ML estimates for real and hypothetical materials (not first-principles results)

With ML-r²SCAN, we obtain for Mg$_{3}$Au$_{4}$Al$_{7}$ in C2/m, no. 12 an interband imaginary permittivity ε″ at 0.75 eV of 72.

With ML-r²SCAN, we obtain for W$_{2}$Zn$_{3}$ in P$\bar{3}$m1, no. 164 a product of resistivity and electron mean free path along the most favourable axis of 12.1 ×10⁻¹⁶ Ω m².

Calculations on Mg4Ru2GeSi in P-6m2 with ML-r²SCAN yield a universal anisotropic index of 0.35.

With ML-r2SCAN+U, we obtain for W5Re2O22 in Cmc21 a compressional wave velocity of 4.26 km s⁻¹.